Q: What does ML-DFT (r2SCAN) give for orthorhombic titanium niobium nitride TiNb3N2 in #22?
A: The spectral reflectance R(λ) at 633 nm is 57 %.

Task: estimate the ML-DFT (r2SCAN) result for orthorhombic titanium platinum nitride Ti2PtN in #38.
Answer: spectral reflectance R(λ) at 633 nm 55 %

Q: What does ML-DFT (r2SCAN) give for Cd2FZn in Pmm2?
A: The spectral reflectance R(λ) at 633 nm is 60 %.

Task: estimate the ML-DFT (r2SCAN) result for tetragonal Ta-Rh-Sn compound TaRh6Sn in #123.
Answer: spectral reflectance R(λ) at 633 nm 61 %